ML estimates for known or invented materials

orthorhombic GaZnCu2Sr (space group Imm2, orthorhombic) / ML-DFT-r2SCAN / T_lum (film thickness 10 nm): 29.1 %
monoclinic TlPuGe2O6 (space group C2/c, monoclinic) / ML-DFT-r2SCAN / electron DOS effective mass: 1.39 m0
Zn5In (space group Im-3m) / ML-DFT-r2SCAN / average sound velocity: 1.36 km/s
orthorhombic Bi4GaTe7 (space group Imm2, orthorhombic) / ML-r2SCAN+rVV10 / predicted band gap with SOC: 0.00 eV